Values estimated by a neural network for known or invented materials

Formula, Symmetry, Case, Functional, Result
aluminum rhodium telluride (AlRh3Te2), Cmcm, (111) surface, ML-r²SCAN+rVV10, work function 4.5 eV
AlLi2Na3Si2O8, Cmce, -, ML-r²SCAN, hole mass 8 m_e